Estimated by a model fitted to DFT

Ac2O3 (01-11) deposited on rhombohedral Al2O3 (01-12)
functional: ML-predicted r2SCAN+rVV10
separation work: 1.57 J/m²